A fitted model's guesses (not simulated directly).

C28H24CoN6O8 (P-1) by ML-r2SCAN+rVV10 => cohesive energy 5.18 eV/atom
InIr2Ta2Sb (I-42d) by ML-r2SCAN meta-GGA => Debye temperature of the mean phonon frequency 291 K